Learned estimates of DFT results for materials that may not exist (not first-principles results)

We ran ML-r²SCAN with HSE06's shift on melt-quenched amorphous niobium zirconium bismuth oxide (Zr/(Nb+Zr+Bi) = 0.37, Bi/(Nb+Zr+Bi) = 0.23) (remark: a learned potential made the glass; this method failed a lab check) and found that its estimated Tauc gap is 3.99 eV.
When WH2 (Fm-3m) is calculated with ML-DFT-r2SCAN, the estimated band gap is 0.00 eV.
When BS2 (P-1) is calculated with ML-r²SCAN+rVV10, the static dielectric constant is 4.72.
When indium replacing cadmium (InCd) in Cd4SeS3 (R3m) is calculated with ML-r²SCAN+rVV10 with HSE06 band edges (remark: further charges may be stable), the transition level above valence band (+1/0) is 1.68 eV.
We ran ML-DFT-r2SCAN on LaBiO2Te (Cmcm) and found that its electron effective mass is 0.53 m_e.
We ran ML-DFT-r2SCAN on the La3Sn7–AlN (000-1) interface and found that its interface energy is 1.45 J/m².
When Ni2GaSn (Pmn21) is calculated with ML-DFT-r2SCAN, the resistivity at 300 K is 9.2 μΩ cm.
When Ti3VSb5 (C2/m) is calculated with ML-DFT-r2SCAN, the formation energy is -0.42 eV/atom.